Estimates for ideal, clean interfaces

{"compound": "C(0001) [P6_3/mmc] on top of Ta3AlC2(0001) [P6_3/mmc]", "method": "ML-r²SCAN+rVV10", "work of separation W_sep [J/m²]": 0.87}